Estimated by a model fitted to DFT

crystal, functional, remark, ideal work of separation [J/m2]
hexagonal BN(0001) covered by AuSn4(001), ML-predicted r²SCAN+rVV10, this method failed a lab check: work of separation, 0.3
SrO2(001) covered by Ti3AlN(100), ML-predicted r²SCAN+rVV10, this method failed a lab check: work of separation, 6.45
KNbO3(100) covered by monoclinic Al2O3(100), ML-predicted r²SCAN+rVV10, -, 0.71
tetragonal MoO2(100) covered by Cr(100), ML-predicted r²SCAN+rVV10, -, 2.41
SrGa4(112) covered by Dy(0001), ML-predicted r²SCAN+rVV10, -, 2.1
Er(0001) covered by ZrSi(010), ML-predicted r²SCAN+rVV10, -, 2.97
Mg2Sn(111) covered by PdSb2(111), ML-predicted r²SCAN+rVV10, this method failed a lab check: work of separation, 1.8
Im-3m W(111) on P4/mbm Hf3Ge2(111), ML-predicted r²SCAN+rVV10, -, 4.34
MnSb(10-10) covered by YPt3(110), ML-predicted r²SCAN+rVV10, -, 3.27
hexagonal MoS2(0001) covered by IrO2(101), ML-predicted r²SCAN+rVV10, this method failed a lab check: work of separation, 0.48
BaMg2P2(10-11) covered by NbGa3(001), ML-predicted r²SCAN+rVV10, this method failed a lab check: work of separation, 1.09
Mo3Si(100) covered by HgIn(01-12), ML-predicted r²SCAN+rVV10, -, 2.44
BaCu2Se2(001) covered by Al(100), ML-predicted r²SCAN+rVV10, this method failed a lab check: work of separation, 1.74
Ta3S2(010) covered by HoS(100), ML-predicted r²SCAN+rVV10, -, 0.84
LiBr(100) covered by BaNb7O9(001), ML-predicted r²SCAN+rVV10, this method failed a lab check: work of separation, 0.6
KErTe2(10-14) covered by Ca3SiO(100), ML-predicted r²SCAN+rVV10, -, 0.79